A fitted model's guesses for known or invented materials.

Formula  Space group  Theory  Result
Li3NiScVMo2O8  C222  ML-r²SCAN+U  mh 4.7 mₑ
Ba2PdOsO6  C2/m  ML-r2SCAN  mh 3.04 mₑ
triclinic Ba₃La₃Al₂Cu₃Se₁₂  P-1  ML-r²SCAN+rVV10  mh 1.75 mₑ
monoclinic C₁₄H₂₀ClP  P2₁  ML-r²SCAN+rVV10  mh 10.7 mₑ
monoclinic K₂Cd₃Br₈  C2/m  ML-r²SCAN+rVV10  mh 4.6 mₑ
trigonal CdMg₂I₆  P-31m  ML-HSE06 with spin-orbit coupling where it matters, averaged at 300 K  HSE06 mean hole effective mass mh* 1.19 mₑ
orthorhombic Cd₈Hg₄BrCl₇O₈  Pccm  ML-r2SCAN  mh 2.05 mₑ
Rb2TeO2F4  C2/m  ML-r2SCAN  mh 7.1 mₑ
tetragonal NaInSnO₄  I-42d  ML-r²SCAN+rVV10, averaged at 300 K  ⟨mh*⟩ 4.1 mₑ
trigonal SrRhSbO₆  P312  ML-r2SCAN  mh 4.2 mₑ
triclinic C₁₃H₁₂I₂Cu₄OCa  P-1  ML-r²SCAN+rVV10  mh 5.3 mₑ
KYMg4Se6  Pmn21  ML-r2SCAN  mh 1.22 mₑ
monoclinic Bi₂Hf₂O₅Te₂  P2/c  ML-r²SCAN+rVV10  mh 0.40 mₑ
orthorhombic SrS₂O₅  Pbcn  ML-r2SCAN  mh 3.3 mₑ
BaSm2NiO5  R3  ML-r2SCAN  mh 4.5 mₑ
monoclinic Cs₃Ba₆B₆PtO₂₀  C2/m  ML-r2SCAN  mh 11.9 mₑ
rhombohedral CsNaCa₂Rh₂SBr₁₀  R-3  ML-r²SCAN+rVV10  mh 7.1 mₑ
tetragonal Al₃FeAg₄Mo₈O₃₂  I-4  ML-r2SCAN  mh 19.0 mₑ
tetragonal CsKNa₂S₂  P4mm  ML-r²SCAN+rVV10  mh 2.07 mₑ
YDy7Ti6O24  P1  ML-r2SCAN  mh 4.6 mₑ
Nb2Te3O11  P21212  ML-r2SCAN  mh 3.4 mₑ
triclinic C₇H₅BrClNO₂  P1  ML-r²SCAN+rVV10  mh 6.3 mₑ
tetragonal MnGaCrO₄  P4₁22  ML-r²SCAN+U  mh 6.0 mₑ
orthorhombic AgZnGaS₃  C222  ML-r2SCAN  mh 1.07 mₑ
monoclinic Ca₂MnN₃  C2/c  ML-r2SCAN  mh 2.18 mₑ
orthorhombic MnCrSnO₆  I2₁2₁2₁  ML-r²SCAN+U  mh 3.8 mₑ
monoclinic Ba₆Bi₂PN  P2₁/c  ML-r²SCAN+rVV10  mh 0.96 mₑ
monoclinic Sr₃BaRu₂O₉  P2₁/c  ML-r2SCAN  mh 12.3 mₑ
monoclinic FePdCl₆  C2/c  ML-r²SCAN+U+rVV10  mh 7.6 mₑ
K2TiO3  P4/nmm  ML-r²SCAN+U  mh 3.04 mₑ
monoclinic C₁₄H₈Cl₂CuO₄  P2₁/c  ML-r²SCAN+rVV10  mh 8.1 mₑ
monoclinic Si₂P₂O₇  C2/m  ML-r2SCAN  mh 2.09 mₑ